Machine-learning estimates, not calculations

surrogate r2SCAN gives interstitial Re in charge state +1 in GaSb [F-43m] (zinc-blende) a migration energy of 0.9 eV.
estimated HSE06 gives Cu interstitial in charge state 0 in ZnS (zinc-blende) a migration barrier of 0.42 eV.
estimated HSE06 gives B in interstitial configuration carrying total charge -1 in ZnO (wurtzite) a hopping barrier for long-range diffusion of 1.43 eV.
surrogate HSE06 predicts that Zr on the Al site paired with a Al vacancy [-2] in AlAs (zinc-blende) has an energy barrier for diffusion (excluding formation) of 2.09 eV.
surrogate r2SCAN gives W_Ga with a neighbouring V_Ga, q = 0 in Ga2O3 (β-phase) a rate-limiting migration barrier of 3.01 eV.
ML-estimated HSE06 predicts that interstitial Mn in the 0 charge state in Si2N2O [Cmc21] (orthorhombic) has a migration barrier of 0.39 eV.
estimated r2SCAN predicts that Sc migration by the interstitial mechanism in ZnSe [F-43m] (zinc-blende, charge +1) has an activation energy for migration of 1.13 eV.
ML-predicted r2SCAN gives Cr migration by the interstitial mechanism in ZnTe [F-43m] (zinc-blende, charge +1) a diffusion barrier of 0.53 eV.
ML-predicted r2SCAN predicts that mobile interstitial B carrying total charge +1 in GeO2 (rutile) has a rate-limiting migration barrier of 1.46 eV.
ML-HSE06 predicts that vacancy-mediated zirconium diffusion in SiC [P63mc] (4H, on C's site, paired with a vacancy of C, charge 0) has a migration energy of 4.58 eV.
estimated r2SCAN gives the interstitial W atom, q = +1 in silicon a migration barrier of 2.06 eV.
estimated r2SCAN gives vacancy-mediated Au_C (V_C partner) in charge state +1 in diamond a rate-limiting migration barrier of 7.74 eV.
ML-HSE06 gives vacancy-mediated sulfur diffusion in Y2O3 [Ia-3] (bixbyite, on O's site, paired with a vacancy of O, charge +2) a hopping barrier for long-range diffusion of 1.84 eV.
ML-estimated r2SCAN predicts that Te on As moving with a neighbouring V_As carrying total charge 0 in GaAs (zinc-blende) has a kinetic barrier to long-range diffusion of 2.97 eV.
ML-estimated r2SCAN gives diffusing P interstitials carrying total charge +3 in β-Si3N4 a rate-limiting migration barrier of 0.6 eV.